# Learned estimates of DFT results

Calculations on Na2BaNiH8 (P-3m1, trigonal) with ML-r2SCAN yield a hole mass of 0.76 m_e.

With ML-r²SCAN+rVV10 with HSE06 band edges, we obtain for titanium disulfide/1L-h-BN (remark: this method failed a lab check) an electron barrier of 3.99 eV.

Calculations on Y3Mg3RuCuAu (P-6, hexagonal) with ML-r2SCAN yield a shear modulus of 26.0 GPa.

With ML-r2SCAN, we obtain for BaTiF6 (P4_2/mnm, tetragonal) (absolute temperature 300 K) an isotopically pure lattice thermal conductivity of 1.25 W/(m K).